Estimates, from a fitted model

ML-estimated band gap E_g [eV]
La4Bi3I3O18: 3.2
MnCe2(TeN)2: 0.69
CaMg2GaN3 (P63/mmc): 2.8
orthorhombic CdGeSe4Zn (Ama2, No. 40): 2.1
CdO3Si0.06Sn0.94: 3.3
Ir0.603Ru0.067Se2: 0.69
monoclinic Cs2CdGe2S6 (Cc, No. 9): 3.0
Lu0.53Ho0.47VO4: 3.7
Na2Sn2Hg3Se8: 1.8
Al0.07In0.93As0.76Sb0.24: 0.36
Mn3SO6: 4.7
CuHgSe0.9S0.1Br: 1.7
ErBiTe2O9: 3.1
Ba0.02Sr0.98TaO2N: 2.1
Ca2GdBiSe5: 1.4
RuSbYO4Cl: 1.4
Na2Ga2SiS6: 3.6
Bi2.85Ga0.15BTeO9: 2.8
Cu1.45Ag0.5BaSb0.37Si0.64Se4: 1.8
TlNb2AsO10: 3.1
Cs2Hg3Se3.2S0.8 (Ibam): 2.2
V0.3P0.7BiSe2O8: 2.8
tetragonal Sr0.97Ba0.03Cu2O2 (I41/amd, No. 141): 3.3
BaAgNaSiS4: 3.0